Estimates, from a fitted model

For each compound: ML-estimated E_g [eV]; ML-estimated mean atomic volume [Å³ per atom]; ML-estimated high-frequency dielectric constant; ML-estimated static dielectric constant; ML-estimated polycrystalline shear modulus [GPa]
CsVWO6 | 2.7 16.3 3.9 15.8 29.0
Be2SiTe4 | 1.6 26 8.0 10.2 24.3
InP0.7Sb0.3 | 0.8 28 11 14.2 29.5
TlIn5S8 | 2.0 23 6.9 22.2 20.6
Gd1.6Tb0.4SiS5 | 2.7 22 6.5 15.4 31.0
Al3As2.29P0.71 | 2.1 22 7.9 10.1 44.3
Sm4GaPO9 | 5.0 13.9 3.7 14.4 55
CsBi3Te0.06Se4.94 | 0.42 32 14 68 15.3
Li2SnWO6 | 3.8 10.6 4.3 23.2 70
Cs2NaBr2I | 5.7 40 2.8 6.7 7.1
CsCuF3 | 3.4 17.0 2.5 6.6 16.4
NaSmP1.6Ta0.4S6 | 2.3 22 5.6 12.4 17.8
NaB(SeO3)2 | 5.2 13.4 3.0 6.9 20.3
Ca5Sb4O15 | 4.6 12.4 3.6 15.6 86
Ge0.19TePb0.81 | 0.29 32 31 337 22.3
CsY0.75Ga0.25HgSe3 | 2.3 31 5.7 12.7 14.8
AlTmS3 (P63cm) | 3.2 22 5.5 12.5 30.8
NaTa2PS10 | 2.0 23 5.5 9.3 11.8
CsGa0.1In0.9S2 | 3.3 32 4.0 8.7 10.3
Fe2B1.8Ca0.2O5 | 3.3 9.9 3.3 9.3 48.5
BaAl2Si0.96Ge0.04S6 | 4.0 23 4.7 11.0 22.5
CrSnTe3 | 0.20 29 15 19.0 16.6
Mg3Ga2Te6 | 1.6 31 6.8 10.4 13.8
KDy0.97Gd0.03S2 | 3.8 26 4.6 10.7 29.7